## Fm-3m Cu(100) on P63/mmc MoS2(0001)
ML-r²SCAN+rVV10 with HSE06 band edges results
remark: this method failed a lab check
electron barrier: 0.52 eV

## cubic TiC(100) contact to orthorhombic CaZrO3(010)
ML-r²SCAN+rVV10 with HSE06 band edges results
remark: this method failed a lab check
electron barrier: 2.42 eV